Task: estimate the ML-r2SCAN meta-GGA result for Hf5ON4 [R-3m].
Answer: intrinsic resistivity at 300 K 36.6 micro-ohm cm

Task: estimate the ML-r2SCAN meta-GGA result for Sc6ZrO7 [Ia-3].
Answer: intrinsic resistivity at 300 K 59 micro-ohm cm

Task: estimate the ML-r2SCAN meta-GGA result for Ru8Sc6Mg3Hf3N4 [C2/m].
Answer: intrinsic resistivity at 300 K 38.3 micro-ohm cm

Task: estimate the ML-DFT (PBEsol) result for ZrHf5C5 [Cm].
Answer: intrinsic resistivity at 300 K 17.9 micro-ohm cm

Task: estimate the ML-r2SCAN meta-GGA result for Mg2ScBeC4 [Cmmm].
Answer: intrinsic resistivity at 300 K 18.5 micro-ohm cm

Q: What does ML-r2SCAN meta-GGA give for Na3O [P-31m]?
A: The intrinsic resistivity at 300 K is 6.4 micro-ohm cm.

Task: estimate the ML-r2SCAN meta-GGA result for Ti3V2B6 [Cmmm].
Answer: intrinsic resistivity at 300 K 14.5 micro-ohm cm

Task: estimate the ML-DFT (PBEsol) result for Nb3SiN [Cmcm].
Answer: intrinsic resistivity at 300 K 37.5 micro-ohm cm

Task: estimate the ML-r2SCAN meta-GGA result for Zn4CaGe2 [Cm].
Answer: intrinsic resistivity at 300 K 37.4 micro-ohm cm

Task: estimate the ML-r2SCAN meta-GGA result for Hf3BN [Cmcm].
Answer: intrinsic resistivity at 300 K 33.7 micro-ohm cm

Task: estimate the ML-r2SCAN meta-GGA result for AuCaGe3 [I4mm].
Answer: intrinsic resistivity at 300 K 23.9 micro-ohm cm

Task: estimate the ML-DFT (PBEsol) result for Ho2TiHf [R-3m].
Answer: intrinsic resistivity at 300 K 117 micro-ohm cm